ML estimates for real and hypothetical materials (not calculations)

* Mo11RhSi24 (molybdenum rhodium silicide) (P1, #1), (11-1) face: ML-DFT (r2SCAN) surface formation energy 1.8 J/m²
* KTa0.5Sb0.5O3/YScO3 on LaGaO3(001): an ML model of a dielectric-dependent hybrid + SOC (remark: this method failed a lab check) band offset CBM(YScO3) − CBM(KTa0.5Sb0.5O3) 1.9 eV
* WYCa5O5NF6 (P1, #1): ML-r2SCAN, quasi-harmonic to first order αV/3 at 300 K (r2SCAN) 13 ×10⁻⁶ K⁻¹
* Sc6MoO12 (scandium molybdenum oxide) (R-3, #148), interchange of one Sc atom and one Mo atom, charge: 0: ML-DFT (r2SCAN) antisite pair formation energy (nearby sites) 1.1 eV
* amorphous Ti0.5Ga0.06Te0.2S0.24: ML-DFT (r2SCAN) (remark: a learned potential made the glass) low-frequency dielectric constant 19
* silver metavanadate(100) surface (C2/m, #12): ML-r2SCAN+rVV10 ionization potential (IP) 6.5 eV
* Fm-3m NaBr(100) on Cmce KO(010): ML-r2SCAN+rVV10 (remark: this method failed a lab check) ideal work of separation 0.3 J/m²
* Ga8ZnMg15P8N32(10-1) surface (P1, #1): ML-DFT (r2SCAN) ionization potential (IP) 4.3 eV
* amorphous Sn0.6Zr0.4O1.4 on GaN: ML-r2SCAN with hybrid band edges (remark: a learned potential made the glass; this method failed a lab check) band offset CBM(Sn0.6Zr0.4O1.4) − CBM(GaN) -0.1 eV
* hexagonal BN(0001)/ferroelectric orthorhombic ZrO2(100) heterointerface: ML-r2SCAN+rVV10 with HSE06 band edges band offset VBM(BN) − VBM(ZrO2) 1.7 eV
* Na2BaTe2 (sodium barium telluride) (R-3m, #166): ML-DFT (r2SCAN) high-frequency dielectric constant ε∞ (r2SCAN) 4.7
* C16Cs16HgN2O8S2 (P-1, #2): ML-r2SCAN+rVV10 hole mass 11 m_e